Estimates for ideal, clean interfaces

film of Nb (100) [Im-3m] on Au (110) [Fm-3m] by ML-r²SCAN+rVV10 → interfacial work of separation 4.2 J m-2
film of TeO3 (01-12) [R-3c] on AlN (11-20) [P63mc] by ML-r²SCAN+rVV10 → interfacial work of separation 3.3 J m-2
film of LiPd (10-11) [P-6m2] on NdPt2 (110) [Fd-3m] by ML-r²SCAN+rVV10 → interfacial work of separation 2.6 J m-2
Ru(0001) on TiN(001) (rock salt structure) by ML-r²SCAN+rVV10 (remark: this method has passed no lab check, and failed one on pairs that react) → interfacial work of separation 2.8 J m-2
film of Cr3Si (100) [Pm-3n] on Cu15Si4 (100) [I-43d] by ML-r²SCAN+rVV10 → interfacial work of separation 3.8 J m-2
Fd-3m PrPt2(111) on R-3m GeSb2Te4(0001) by ML-r²SCAN+rVV10 (remark: this method failed a lab check: work of separation) → interfacial work of separation 1.9 J m-2
Cmcm ZrSi2(021) on Pm-3m Ni3Si(111) by ML-r²SCAN+rVV10 → interfacial work of separation 3.4 J m-2
film of NdCd (110) [Pm-3m] on SiO2 (10-10) [P3221] by ML-r²SCAN+rVV10 (remark: this method failed a lab check: work of separation) → interfacial work of separation 2.8 J m-2
I-42d CuBS2(103) on Pnnm FeP2(001) by ML-r²SCAN+rVV10 → interfacial work of separation 1.3 J m-2
film of Co (111) [Fm-3m] on InSb (111)B [F-43m] by ML-r²SCAN+rVV10 (remark: this method failed a lab check: work of separation) → interfacial work of separation 2.3 J m-2
Pnma Ru2Si(001) on Pnma Sr2Si(100) by ML-r²SCAN+rVV10 (remark: this method failed a lab check: work of separation) → interfacial work of separation 2 J m-2
Zn (0001)/LaPO4 (010) (monazite type) interface by ML-r²SCAN+rVV10 (remark: this method failed a lab check: a work of adhesion's change between two substrates) → interfacial work of separation 0.4 J m-2